ML-r²SCAN+rVV10 predicts that tellurium niobium germanium silicon oxide glass (Nb/(Te+Nb+Ge+Si) = 0.23, Ge/(Te+Nb+Ge+Si) = 0.06, Si/(Te+Nb+Ge+Si) = 0.05) (remark: a learned potential made the glass) has a formation energy of -1.66 eV/atom.
ML-r²SCAN+rVV10 predicts that titanium silicon lanthanum indium oxide glass (Si/(Ti+Si+La+In) = 0.31, La/(Ti+Si+La+In) = 0.14, In/(Ti+Si+La+In) = 0.13) (remark: a learned potential made the glass) has a formation energy of -3.13 eV/atom.
ML-r2SCAN predicts that Fe-O-Zr glass (21 at.% O and 16 at.% Zr, balance Fe) (remark: a learned potential made the glass) has a formation energy of -0.66 eV/atom.
ML-r2SCAN gives glassy Fe-Si-Zr-Ga (9 at.% Si, 7 at.% Zr and 3 at.% Ga, balance Fe) (remark: a learned potential made the glass) a formation energy of -0.01 eV/atom.
ML-r²SCAN+rVV10 gives S-Mg-As glass (18 at.% Mg and 9 at.% As, balance S) (remark: a learned potential made the glass) a formation energy of -0.43 eV/atom.
ML-r²SCAN+rVV10 gives silicon strontium germanium oxide glass (Sr/(Si+Sr+Ge) = 0.37, Ge/(Si+Sr+Ge) = 0.17) (remark: a learned potential made the glass) a formation energy of -2.91 eV/atom.
ML-r2SCAN gives amorphous Ta73Ca13N7Au7 (remark: a learned potential made the glass) a formation energy of 0.07 eV/atom.
ML-r²SCAN+rVV10 predicts that aluminum silicon barium oxide glass (Si/(Al+Si+Ba) = 0.16, Ba/(Al+Si+Ba) = 0.14) (remark: a learned potential made the glass) has a formation energy of -3.22 eV/atom.